# Neural-network predictions for known or invented materials (not simulated directly)

Calculations on Pd$_{2}$Ir$_{3}$LaO$_{9}$ (Immm, no. 71) with ML-HSE06 yield an estimated band gap of 0.00 eV.
With ML-r2SCAN+rVV10, we obtain for BiBeHf (P4/nmm, no. 129) an estimated band gap of 0.00 eV.
With ML-r2SCAN, we obtain for GaAu$_{8}$Ag$_{4}$ (015) (Pmm2, no. 25) a work function of 4.79 eV.
Calculations on the (100) surface of Rb4Ba3F10 (I4/mmm) with ML-r2SCAN yield an ionization energy of 6.16 eV.
Calculations on the Ga_Mn + Mn_Ga antisite pair in GaMnNd$_{3}$S$_{7}$ (P6$_{3}$, no. 173) (charge: 0) with ML-r2SCAN yield an energy to exchange two nearby atoms of 1.30 eV.
With ML-r2SCAN+rVV10 with HSE06 band edges, we obtain for a Cl substitutional on Se (Cl$_{\mathrm{Se}}$) in ScSbSe$_{3}$ (R3m, no. 160) (at the chemical potential limit most favorable to the defect) (remark: further charges may be stable) a formation energy with Fermi level in mid gap of 0.76 eV.
Calculations on Sr$_{2}$Ga$_{2}$Co$_{12}$P$_{8}$Rh$_{5}$ (P4/mmm, no. 123) with ML-r2SCAN yield an energy of formation of -0.61 eV/atom.
Calculations on a Mg substitutional on Al (Mg$_{\mathrm{Al}}$) in C5A3 (Al$_{6}$Ca$_{5}$O$_{14}$) (at the chemical potential limit most favorable to the defect) with ML-r2SCAN with HSE06 band edges (remark: further charges may be stable) yield a formation energy with Fermi level in mid gap of 0.67 eV.
Calculations on the (110) surface of K2SnTe3 (P-1) with ML-r2SCAN yield an ionization energy of 4.85 eV.
With ML-r2SCAN with HSE06's shift, we obtain for HfO$_{2}$–La$_{2}$O$_{3}$–MgO glass (92.3 mol% HfO$_{2}$, 2.6 mol% La$_{2}$O$_{3}$, 5.1 mol% MgO) (remark: a learned potential made the glass; this method failed a lab check) an estimated Tauc gap of 5.51 eV.
With ML-r2SCAN+rVV10, we obtain for CoSi$_{2}$(110) (Fm-3m) on Hf$_{3}$Si$_{2}$(110) (P4/mbm) (remark: this method failed a lab check) a work of separation of 4.34 J/m².
With ML-r2SCAN, we obtain for Mo in the Al matrix (T = 400 K) a free energy of segregation to grain boundaries of -0.36 eV.